Estimates, from a fitted model

For each compound: ML-estimated Debye temperature θ_D [kelvin]; ML-estimated maximum zone-centre phonon frequency [cm⁻¹]
NdMn2 is 231 240
EuGdCuTe$_{3}$ is 179 165
Cd$_{3}$Fe$_{2}$Sn$_{3}$O$_{12}$ is 425 703
Re$_{0.84}$Ru$_{0.16}$ is 417 170
Mg$_{2}$Cr$_{2}$Te$_{2}$Se$_{3}$ is 229 312
Fe$_{4}$AlGe$_{3}$ is 461 378
CePd0.4Pt0.6C2 is 313 1253
Sr$_{2}$CuTe$_{0.24}$W$_{0.76}$O$_{6}$ is 372 848